Machine-learning estimates, not calculations

At the estimated r²SCAN level, diffusion of interstitial N in bixbyite In2O3 (q = -1) shows a migration barrier of 1.88 eV.
According to ML-predicted HSE06, the V_Al-Mn_i complex in α-Al2O3 has a binding energy of the complex (V_Al^-3 + Mn_i^+1 ⇌ (V_Al–Mn_i)^-2, energy released on pairing) of 2.76 eV.
At the ML-estimated HSE06 level, the Zn_Ge-Na_i complex in argutite (GeO2) (remark: shallow levels aren't counted) shows a charge-state transition level (+1/0) referenced to the VBM of 0.46 eV.
According to ML-estimated HSE06, the As_Si-Fe_i complex in Si (remark: shallow levels aren't counted) has a charge-state transition level (+1/0) referenced to the VBM of 1.05 eV.
At the surrogate HSE06 level, F on O's site next to Mg on Ti's site in rutile TiO2 (space group P42/mnm) shows a binding energy of the complex (F_O^+1 + Mg_Ti^-2 ⇌ (F_O–Mg_Ti)^-1, energy released on pairing) of 0.23 eV.
At the ML-r²SCAN level, Mn migration by the vacancy mechanism in TiN (space group Fm-3m) (rock-salt, on N's site, paired with a vacancy of N) shows a migration barrier of 3.64 eV.
According to ML-predicted r²SCAN, Ti migration by the interstitial mechanism in SiC (space group F-43m) (3C, charge +1) has a migration barrier of 2.53 eV.
At the ML-predicted HSE06 level, the I_O-Sn_Hf complex in monoclinic HfO2 shows a binding energy of the complex (I_O^+5 + Sn_Hf^0 ⇌ (I_O–Sn_Hf)^+5, energy released on pairing) of 0.42 eV.
According to estimated HSE06, the B_Ge-P_Ge complex in zinc-blende SiGe (space group F-43m) (modeled as an ordered alloy) has a binding energy of the complex (n-type limit, E_F = E_c, energy released on pairing) of 0.2 eV.
At the surrogate HSE06 level, the Zn_Ga-Mn_i complex in GaAs shows a binding energy of the complex (E_F = E_v + E_g/2, energy released on pairing) of 0.58 eV.
At the surrogate HSE06 level, the B_Ga-I_N complex in GaN shows a binding energy of the complex (n-type limit, E_F = E_c, energy released on pairing) of 1.51 eV.
According to surrogate HSE06, Sc on Zn's site next to interstitial Li in zinc-blende ZnS (space group F-43m) has a binding energy of the complex (Sc_Zn^+1 + Li_i^+1 ⇌ (Sc_Zn–Li_i)^+2, energy released on pairing) of -0.29 eV.
At the ML-HSE06 level, the As_Zr-Ti_Zr complex in baddeleyite (ZrO2) (remark: shallow levels aren't counted) shows a charge-state transition level (-2/-4) referenced to the VBM of 4.73 eV.
At the estimated r²SCAN level, diffusion of interstitial vanadium in ZnO (q = 0) shows a migration barrier of 0.99 eV.
At the ML-predicted HSE06 level, the F_S-Ni_i complex in 2H-MoS2 (remark: shallow levels aren't counted) shows a charge-state transition level (0/-1) referenced to the VBM of 1.26 eV.
According to ML-estimated HSE06, diffusion of interstitial Pt in β-Si3N4 (q = +2) has a migration barrier of 0.75 eV.
According to ML-predicted r²SCAN, Ge migration by the interstitial mechanism in Sc2O3 (space group Ia-3) (bixbyite, charge -2) has a migration barrier of 1.45 eV.
According to ML-predicted HSE06, the C_Al-Cl_N complex in AlN has a binding energy of the complex (neutral pair from neutral constituents, energy released on pairing) of 4.9 eV.
According to surrogate HSE06, the Fe_Si-S_N complex in Si2N2O (space group Cmc21) has a binding energy of the complex (Fe_Si^-2 + S_N^+1 ⇌ (Fe_Si–S_N)^-1, energy released on pairing) of 2.52 eV.
At the ML-HSE06 level, the Ba_Hf-Zr_Hf complex in HfZrO4 (space group Pc) (modeled as an ordered alloy) shows a binding energy of the complex (Ba_Hf^0 + Zr_Hf^0 ⇌ (Ba_Hf–Zr_Hf)^0, energy released on pairing) of 0.19 eV.
At the surrogate r²SCAN level, diffusion of the Br_O-V_O complex in wurtzite BeO (q = +3) shows a migration barrier of 2.91 eV.
According to ML-estimated HSE06, the Al_Mg-Sn_Mg complex in MgO has a binding energy of the complex (n-type limit, E_F = E_c, energy released on pairing) of 0.89 eV.
At the surrogate HSE06 level, the As_Ga-C_i complex in β-Ga2O3 (remark: shallow levels aren't counted) shows a charge-state transition level (+2/+1) referenced to the VBM of 2.47 eV.
At the ML-HSE06 level, the B_Ge-Nb_Ge complex in Ge shows a binding energy of the complex (neutral pair from neutral constituents, energy released on pairing) of 1.12 eV.
At the surrogate HSE06 level, the Na_Si-Li_i complex in α-quartz SiO2 shows a binding energy of the complex (Na_Si^-1 + Li_i^+1 ⇌ (Na_Si–Li_i)^0, energy released on pairing) of 2.25 eV.
According to surrogate r²SCAN, diffusion of the Hf_B-V_B complex in zinc-blende BAs (q = +1) has a migration barrier of 4.09 eV.
According to surrogate HSE06, the P_C-H_i complex in diamond (C) has a binding energy of the complex (P_C^+1 + H_i^-1 ⇌ (P_C–H_i)^0, energy released on pairing) of 1.49 eV.
According to ML-predicted HSE06, In on B's site next to Si on B's site in h-BN (space group P63/mmc) has a binding energy of the complex (In_B^0 + Si_B^0 ⇌ (In_B–Si_B)^0, energy released on pairing) of 0.49 eV.
According to ML-estimated HSE06, the Cu_i-H_i complex in rutile SnO2 (space group P42/mnm) has a binding energy of the complex (Cu_i^+1 + H_i^+1 ⇌ (Cu_i–H_i)^+2, energy released on pairing) of -0.1 eV.
At the estimated HSE06 level, the Te_O-W_Zr complex in zircon (ZrSiO4) shows a binding energy of the complex (Te_O^0 + W_Zr^-1 ⇌ (Te_O–W_Zr)^-1, energy released on pairing) of 1.18 eV.
According to estimated HSE06, the Se_P-V_P complex in GaP has a binding energy of the complex (Se_P^+1 + V_P^+1 ⇌ (Se_P–V_P)^+2, energy released on pairing) of -0.11 eV.
According to ML-r²SCAN, Br migration by the interstitial mechanism in Y3Al5O12 (space group Ia-3d) (garnet, charge +3) has a migration barrier of 1.45 eV.